Neural-network predictions for known or invented materials (not calculations):

## F7SbTl2(013) (No. 2)
ML-r2SCAN+rVV10 results
ionization energy: 7.8 eV

## CaGa2Te2Se2 (R-3m), (0001) surface
ML-r2SCAN+rVV10 results
ionization energy: 5.6 eV

## AlGa2S2Se2(11-20) (No. 166)
ML-r2SCAN+rVV10 results
ionization energy: 6.0 eV

## BeCl2H12N4(110) (No. 33)
ML-r2SCAN+rVV10 results
ionization energy: 6.3 eV

## Mg3STe2(110) (No. 36)
ML-r2SCAN+rVV10 results
ionization energy: 6.3 eV

## As2LiO6Pr(100) (No. 14)
ML-r²SCAN results
remark: 4f levels left out
ionization energy: 6.4 eV

## AsKO4Pt(010) (No. 12)
ML-r2SCAN+rVV10 results
ionization energy: 4.9 eV

## InGaSe3 (P61), (10-11) surface
ML-r²SCAN results
ionization energy: 5.9 eV

## AsO8VY2(103) (No. 119)
ML-r²SCAN results
ionization energy: 7.4 eV

## Na2Ga2TiVO8 (P2221), (110) surface
ML-r²SCAN results
ionization energy: 4.1 eV

## Br6MgZn2(0001) (No. 162)
ML-r2SCAN+rVV10 results
ionization energy: 7.4 eV

## CaNaO4P(100) (No. 82)
ML-r²SCAN results
ionization energy: 6.8 eV